Machine-learning estimates, not calculations

Crystal  Symmetry  System  Method  Remark  Result
4H-silicon carbide  -  complex formed by O in an interstitial position and Ni in an interstitial position (O_{i}–Ni_{i})  ML-estimated DFT-HSE06  shallow levels aren't counted  charge-state transition level (+/2+) referenced to the VBM 0.12 eV
diamond cubic Si  Fd-3m  Te on Si's site next to interstitial Mn  ML-DFT-HSE06  shallow levels aren't counted  charge-state transition level (+/2+) referenced to the VBM 0.3 eV
α-quartz SiO2  P3221  F on O's site next to P on O's site  ML-DFT-HSE06  shallow levels aren't counted  charge-state transition level (+/2+) referenced to the VBM 1.61 eV
hafnia (HfO2)  No. 29  complex formed by Zr replacing Hf and Si replacing O (ZrHf–SiO)  estimated DFT-HSE06  shallow levels aren't counted  charge-state transition level (2+/4+) referenced to the VBM 2.79 eV
monoclinic ZrO2  P21/c  Al on Zr's site next to Zn on Zr's site  ML-predicted DFT-HSE06  shallow levels aren't counted  charge-state transition level (-/0) referenced to the VBM 1.04 eV
beta-Ga2O3  C2/m  Zn on Ga's site next to interstitial O  ML-DFT-HSE06  shallow levels aren't counted  charge-state transition level (-/0) referenced to the VBM 2.09 eV
HfZrO4  Pc  Y on Zr's site next to interstitial O, an ordered alloy  surrogate DFT-HSE06  shallow levels aren't counted  charge-state transition level (-/+) referenced to the VBM 1.15 eV
rutile germania  No. 136  complex formed by Ga replacing Ge and C replacing O (GaGe–CO)  ML-predicted DFT-HSE06  shallow levels aren't counted  charge-state transition level (+/3+) referenced to the VBM 1.91 eV
theta-aluminum oxide  No. 12  complex formed by an O vacancy defect and C replacing Al (VO–CAl)  estimated DFT-HSE06  shallow levels aren't counted  charge-state transition level (3-/2-) referenced to the VBM 6.16 eV